Values estimated by a neural network for known or invented materials (not simulated directly):

Compound, Space group, Functional, Result
junction between InxGa1−xP (x = 0.4375) and In0.8125Ga0.1875As0.9375P0.0625 grown on In0.75Al0.25P(001), -, ML-HSE06 with spin–orbit coupling, estimated bandgap of In0.8125Ga0.1875As0.9375P0.0625 0.498 eV
rhombohedral Ca3Lu4S9, R3, ML-r2SCAN, hydrostatic charge coefficient dh (absolute value) 1.41 pC/N